Estimated by a model fitted to DFT

Crystal & Symmetry & System & Method & Result \\
\hline
monoclinic ZrO2 & - & W substituting for Zr and a single Zn atom replacing Zr on neighbouring sites & estimated HSE06 & energy released by the reaction W_Zr(0) + Zn_Zr(-2) → W_Zr–Zn_Zr(-2) 0.18 eV \\
monoclinic HfO2 & - & complex of a Cd atom occupying a Hf site and a H interstitial & surrogate HSE06 & fixed-charge binding energy (q = +1) 0.46 eV \\
α-quartz SiO2 & P3221 & S on O's site next to Y on Si's site & ML-HSE06 & E_B (neutral) 2.06 eV \\
InGaZnO4 & P2/m & Ge_In substitution next to tin in place of one indium atom, an ordered alloy & estimated HSE06 & fixed-charge binding energy (q = +2) -0.39 eV \\
wurtzite AlN & P63mc & As_Al substitution paired with Ga replacing an Al atom & ML-predicted HSE06 & pair binding energy at total charge -2 0.09 eV \\
rutile GeO2 & - & single Ca atom replacing Ge directly beside the Sn-on-Ge substitution & ML-estimated HSE06 & binding energy (positive if they attract) (Ca_Ge(-1) + Sn_Ge(0) → Ca_Ge–Sn_Ge(-1)) 0.05 eV \\
wurtzite GaN & - & B-on-Ga substitution in the first coordination shell of Cu at an interstitial site & ML-estimated HSE06 & binding energy of the complex formed via B_Ga(0) + Cu_i(+1) → B_Ga–Cu_i(+1) 0.83 eV \\
4H-SiC & - & nearest-neighbour pair of O occupying one C site and one Se atom in place of a host Si atom & estimated HSE06 & equilibrium binding energy at mid-gap 1.33 eV \\
hexagonal La2O3 & - & substitutional N on the O site and the N-on-O substitution side by side & ML-estimated HSE06 & reaction energy gain for N_O(+2) + N_O(+2) → N_O–N_O(+4) 2.68 eV \\
bixbyite In2O3 & - & P on In's site next to S on O's site & ML-HSE06 & energy gain upon P_In(+2) + S_O(+2) → P_In–S_O(+4) 0.12 eV \\
cubic GaP & - & As on P's site next to F on P's site & estimated HSE06 & binding energy of the pair in charge state +2 0.13 eV \\
zircon-type HfSiO4 & - & complex of aluminum replacing a hafnium atom and a silicon atom occupying a hafnium site & estimated HSE06 & energy released by the reaction Al_Hf(0) + Si_Hf(+1) → Al_Hf–Si_Hf(+1) 0.78 eV \\
zinc-blende CdTe & F-43m & Zn at a site normally held by Cd paired with substitutional Zn on the Cd site at nearest-neighbour distance & ML-estimated HSE06 & binding energy (positive if they attract) (Fermi level at mid-gap) 0.06 eV \\
θ-Al2O3 & - & C on O's site next to Ta on Al's site & ML-estimated HSE06 & neutral-state association energy 4.11 eV \\
C & Fd-3m & Cu interstitial next to interstitial F & ML-estimated HSE06 & fixed-charge binding energy (q = 0) 1.68 eV \\
rutile (TiO2) & - & vacancy on the O sublattice paired with substitutional Re on the Ti site at nearest-neighbour distance & ML-predicted HSE06 & association energy for Re_Ti(-1) + v_O(0) → Re_Ti–v_O(-1) 0.54 eV \\